Surrogate-model predictions

## α-quartz SiO2, F substituting for O paired with an extra, interstitial Cu atom
estimated HSE06 results
charge-neutral pair binding energy: 4.15 eV

## 4H-SiC, boron replacing a silicon atom next to a copper interstitial
ML-predicted HSE06 results
binding energy (positive if they attract) (B_Si(-1) + Cu_i(+1) → B_Si–Cu_i(0)): 1.47 eV